Estimates, from a fitted model

# ML-estimated fundamental band gap [eV]; ML-estimated melting point [K]
GaAs$_{0.96}$N$_{0.04}$ (space group F$\bar{4}$3m, no. 216) is 1.2 1385
CoO$_{0.95}$S$_{0.05}$ is 2.7 1810
As$_{3}$Nd$_{5}$O$_{18}$Te is 4.3 1839
EuGeRbS$_{4}$ (space group P2$_{1}$, no. 4) is 1.7 1138
H$_{2}$Ti$_{5.7}$Zr$_{0.3}$O$_{13}$ is 3.3 1565
Bi$_{1.38}$Sb$_{0.62}$Se$_{3}$ is 0.72 957
CdCuPtS3.88Se0.12 (space group Pna21) is 1.2 1099
In$_{0.9}$Ga$_{0.1}$As$_{0.96}$P$_{0.04}$ is 0.54 1135
Li$_{2}$TeMo$_{0.9}$Cr$_{0.1}$O$_{6}$ is 3.3 973
InGaAg$_{0.5}$Cu$_{0.5}$S$_{3.5}$ is 2.0 1209
silver aluminum gallium telluride (AgAl$_{0.89}$Ga$_{0.11}$Te$_{2}$) is 2.1 1091
indium gallium iron sulfide (In$_{1.94}$Ga$_{0.06}$FeS$_{4}$) is 1.4 1365
potassium cesium selenide (K$_{0.5}$Cs$_{1.5}$Se) is 3.0 926
CsHfCuS3 (space group Cmcm) is 1.6 1438
CsLaO$_{8}$W$_{2}$ is 4.2 1522
BrLi6PS5 is 3.7 1070
Cu$_{1.72}$Sr$_{0.2}$Cd$_{0.96}$Sn$_{0.99}$Se$_{4}$ is 1.1 1055
La$_{2}$Mn$_{2}$O$_{3}$S$_{2}$ is 1.7 1873
magnesium cadmium antimonide (Mg$_{0.96}$Cd$_{0.04}$Sb) is 0.9 998
B$_{7}$K$_{9}$Li$_{3}$O$_{21}$Pr$_{3}$ is 5.5 1399
Si$_{0.95}$Ge$_{0.05}$O$_{2}$ (space group P3$_{1}$21, no. 152) is 8.3 1426
K$_{4}$ORbSb$_{3}$ (space group I4/mcm, no. 140) is 1.0 910
potassium bismuth chloride (K$_{3}$Bi$_{2}$Cl$_{9}$) is 3.1 775
Ba$_{2}$Cs$_{3}$Gd$_{2}$NaS$_{7}$ is 3.4 1581